Surrogate-model predictions

[ML-estimated HSE06] baddeleyite-type hafnium oxide, In–Co complex (In_Hf–Co_i): binding energy (energy cost of separating the pair) for (In_Hf–Co_i)^2+ from In_Hf^- + Co_i^3+ = 1.11 eV
[surrogate HSE06] h-BN [P63/mmc], Cl on N's site next to Ga on B's site: binding energy (energy cost of separating the pair) for (Cl_N–Ga_B)^0 from Cl_N^0 + Ga_B^0 = 2.51 eV
[ML-HSE06] wurtzite gallium nitride [P63mc], F–N complex (F_i–N_i): binding energy (energy cost of separating the pair) for (F_i–N_i)^0 from F_i^- + N_i^+ = 1.08 eV
[surrogate HSE06] bixbyite yttrium oxide, Ca–Ga complex (CaY–GaY): binding energy (energy cost of separating the pair) for (Ca_Y–Ga_Y)^0 from Ca_Y^- + Ga_Y^+ = 0.52 eV
[ML-HSE06] tungstenite (tungsten disulfide) [P63/mmc], Cl–vacancy complex (ClS–VS): binding energy (energy cost of separating the pair) for (Cl_S–Va_S)^0 from Cl_S^+ + Va_S^- = 0.66 eV
[ML-predicted HSE06] InGaZnO4 (IGZO) [P2/m], Mn–Sb complex (MnIn–SbIn), alloy in an ordered configuration: binding energy (energy cost of separating the pair) for (Mn_In–Sb_In)^2+ from Mn_In^0 + Sb_In^2+ = 0.09 eV
[ML-HSE06] MgO (magnesium oxide) [Fm-3m], C–La complex (CO–LaMg): binding energy (energy cost of separating the pair) for (C_O–La_Mg)^5+ from C_O^4+ + La_Mg^+ = -1.23 eV
[ML-predicted HSE06] diamond cubic silicon, complex of O at a substitutional site and an interstitial vanadium atom: binding energy (energy cost of separating the pair) for Fermi energy at the valence band edge = 0.8 eV
[ML-estimated HSE06] 3C-SiC [F-43m], F on Si's site next to O on C's site: binding energy (energy cost of separating the pair) for neutral pair from neutral constituents = 4.19 eV
[estimated HSE06] HfZrO4 [Pc], Ca on Zr's site next to La on Zr's site, an ordered alloy: binding energy (energy cost of separating the pair) for (Ca_Zr–La_Zr)^- from Ca_Zr^0 + La_Zr^- = 0.4 eV
[ML-HSE06] zinc-blende gallium phosphide [F-43m], Na–Re complex (NaGa–ReGa): binding energy (energy cost of separating the pair) for (Na_Ga–Re_Ga)^0 from Na_Ga^- + Re_Ga^+ = 1.34 eV
[estimated HSE06] β-gallium oxide [C2/m], Zr–Cl complex (Zr_Ga–Cl_i): binding energy (energy cost of separating the pair) for (Zr_Ga–Cl_i)^0 from Zr_Ga^+ + Cl_i^- = 0.98 eV
[ML-predicted HSE06] bixbyite scandium oxide, Hf–Mo complex (HfSc–MoSc): binding energy (energy cost of separating the pair) for (Hf_Sc–Mo_Sc)^+ from Hf_Sc^+ + Mo_Sc^0 = 0.14 eV
[estimated HSE06] cubic zinc sulfide, Cl–Cl complex (ClS–ClS): binding energy (energy cost of separating the pair) for (Cl_S–Cl_S)^2+ from Cl_S^+ + Cl_S^+ = -0.31 eV
[ML-HSE06] rutile TiO2 [P42/mnm], Ag on Ti's site next to B on Ti's site: binding energy (energy cost of separating the pair) for neutral pair from neutral constituents = 0.98 eV
[ML-HSE06] zinc-blende gallium arsenide, Be–C complex (Be_Ga–C_i): binding energy (energy cost of separating the pair) for neutral pair from neutral constituents = 1.22 eV